Rough figures, taken from calculations and perturbed at random

We ran approximate HSE06 on the H interstitial and the S-on-O substitution on neighbouring sites in monoclinic HfO2 (remark: S_O–H_i(+7) is lower with its parts further apart; S_O–H_i(+7) may not be converged; S_O–H_i(+5) may not be converged; a level of S_O–H_i may be missing) and found that its CBM-referenced depth of ε(+7/+5) is 4.48 eV. When Sb migration by the vacancy mechanism in Si (Fd-3m) (diamond-cubic, on Si's site, paired with a vacancy of Si, charge -1) is calculated with approximate r2SCAN, the kinetic barrier to long-range diffusion (in all three dimensions) is 1.9 eV. When a nearest-neighbor pair of a Zr_Al substitution and a Si_Al substitution in 2H-AlN is calculated with approximate HSE06, the neutral binding energy is 0.92 eV. We ran approximate HSE06 on the nearest-neighbour pair of Al at a site normally held by Si and one B atom in place of a host Si atom in quartz (SiO2) (P3221) and found that its transition level above valence band (-1/-2) is 3.39 eV. We ran approximate HSE06 on the N_C-N_i complex in 4H-SiC (remark: N_i can rearrange into a lower defect) and found that its binding energy when E_F lies at the conduction band's bottom is 1.38 eV. When substitutional Y on the Hf site as a nearest neighbour of the La-on-Hf substitution in HfSiO4 (I41/amd) is calculated with approximate HSE06 (remark: a lower state of La_Hf–Y_Hf(+1) may be missing), the binding energy (attraction positive) for La_Hf(+1) + Y_Hf(0) → La_Hf–Y_Hf(+1) is -0.44 eV. We ran approximate HSE06 on Mg at a site normally held by Al directly beside one C atom in place of a host O atom in α-Al2O3 (R-3c) and found that its complex binding energy, C_O(-1) + Mg_Al(-1) → C_O–Mg_Al(-2) is -0.72 eV. When F at an O site beside C on the O site in Hf0.5Zr0.5O2 in hafnia's polar orthorhombic form, with Hf and Zr in alternate (001) planes is calculated with approximate HSE06 (remark: the host may rearrange around C_O–F_O(+7); C_O–F_O(+7) may not be converged; the host may rearrange around C_O(+6); C_O(+6) may not be converged), the binding energy (positive if they attract) (Fermi level at the host's own trapped hole's level) is -1.21 eV. When the Al_Ga-V_O pair in monoclinic Ga2O3 is calculated with approximate HSE06, the neutral-state association energy is -0.24 eV.